formula & space group & system & theory & remark & donor level (+1/0) above E$_{v}$ [eV] \\
\hline
Ag$_{2}$TeO$_{2}$ & P2$_{1}$/m & F incorporated on the O sublattice (F$_{\mathrm{O}}$) & ML-HSE06 & further charges may be stable & 1.00 \\
NaBH4 & P42/nmc & interstitial Li & ML-r²SCAN with HSE06 band edges & further charges may be stable & 6.40 \\
WSeS & P$\bar{6}$m2 & Br incorporated on the S sublattice (Br$_{\mathrm{S}}$) & ML-r²SCAN+rVV10 with HSE06 band edges & further charges may be stable & 1.05 \\
ReI3 & P21/m & I vacancy & ML-r²SCAN+rVV10 with HSE06 band edges & further charges may be stable & 0.51 \\
Cu$_{4}$SnP$_{10}$ & R3m & H interstitial (H$_{\mathrm{i}}$) & ML-DD-RSH-CAM & further charges may be stable & 0.92 \\
La$_{2}$(SeO$_{3}$)$_{3}$ & Pnma & Cl incorporated on the O sublattice (Cl$_{\mathrm{O}}$) & ML-r²SCAN with HSE06 band edges & further charges may be stable & 2.06 \\
Tm$_{5}$Y$_{11}$O$_{24}$ & P1 & native Y interstitial (Y$_{\mathrm{i}}$) & ML-DD-RSH-CAM & further charges may be stable; 4f levels left out & 6.29 \\
Li$_{2}$ZnSnTe$_{3}$S & Cm & Al incorporated on the Zn sublattice (Al$_{\mathrm{Zn}}$) & ML-HSE06 & further charges may be stable & 1.42 \\
simmonsite (Na$_{2}$LiAlF$_{6}$) & - & F vacancy (V$_{\mathrm{F}}$) & ML-DD-RSH-CAM & further charges may be stable & 8.97 \\
P$_{2}$S$_{3}$ & P$\bar{1}$ & P vacancy (V$_{\mathrm{P}}$) & ML-HSE06 & further charges may be stable & 0.77 \\
K2PbCl4 & I4/mmm & interstitial Cl & ML-DD-RSH-CAM & further charges may be stable & 1.13 \\
Bi$_{2}$Se$_{3}$ & Pnma & F incorporated on the Se sublattice (F$_{\mathrm{Se}}$) & ML-DD-RSH-CAM & further charges may be stable & 1.46 \\